Estimates, from a fitted model

ML-estimated forbidden gap [eV]
Na2MnSi3S8 | 3.12
BP0.95Ta0.05O4 | 4.49
NaNb2VO8 | 2.74
TlMgCl3 [P63/mmc] | 5.06
AsRh0.3Tb0.7O4 | 2.77
La0.34Y0.66H3 [Fm-3m] | 2.28
Cs2Zn3O4 | 3.62
Sn1.01In0.01Ga0.0095La0.0005Te | 0.25
Nb2Tl2P2O13 | 3.25
Rb0.25Cs0.75LiS | 3.71
TlTeBr | 1.53
Cs3InI6 | 2.63
Al0.01In0.99P0.01Sb0.99 | 0.21
Ge3Sb2Pb6S15 | 1.88
B2Se3 | 2.29
FeLiS2 | 1.19